Calculated results with some random noise added

## m-ZrO2, first-neighbour pair formed by substitutional Ti on the Zr site and Y occupying one Zr site
approximate HSE06 results
thermodynamic -1/-2 level above the valence band: 4.3 eV

## monoclinic HfO2 (P21/c), Mg substituting for Hf next to a vacancy on the O site
approximate HSE06 results
transition level above valence band (-1/-2): 5.44 eV

## HfZrO4 (Pc), Ta in place of one Hf atom beside Al at a Hf site, an ordered alloy
approximate HSE06 results
+1/0 ionization level above the VBM: 0.98 eV